Surrogate-model predictions

MgB$_{2}$ (0001) [P6/mmm]/YB$_{2}$ (10-11) [P6/mmm] interface / ML-predicted r2SCAN+rVV10 / work of interfacial separation: 3.79 J/m2
Ia-3 AgSbF6(110) on F-43m CdTe(110) / ML-predicted r2SCAN+rVV10 / work of interfacial separation: 0.58 J/m2